Task: estimate the ML-r2SCAN+rVV10 with HSE06 band edges result for tetragonal TiAl (001) deposited on tetragonal Ba2HfS4 (001) (remark: this method failed a lab check).
Answer: electron barrier -1.0 eV

Q: What does ML-r2SCAN+rVV10 with HSE06 band edges give for hexagonal ZrNi3 (0001) deposited on cubic SiC2N4 (100) (remark: this method failed a lab check)?
A: The electron barrier is 3.1 eV.